Compound & Symmetry & Case & Theory & Remark & Result \\
\hline
MnCu$_7$ & Fm-3m & - & ML-r2SCAN meta-GGA & - & vibrational free energy at 100 K 27.6 meV per atom \\
MgZnSe2 & P-4m2 & Se on Zn's site, in the growth that favours it most & ML-r2SCAN+rVV10 with HSE06 band edges & further charges may be stable & formation energy (charge 0, Fermi level at VBM) 1.70 eV \\
Na$_2$AuP & Cmcm & - & ML-r2SCAN+rVV10 shifted to the HSE06 gap & - & photon energy hν at the 10 per micron onset of direct absorption 1.46 eV \\
La2ScPt & Pnma & - & ML-r2SCAN meta-GGA & - & resistivity–mean free path product (ρλ) 31.5 ×10⁻¹⁶ Ω m² \\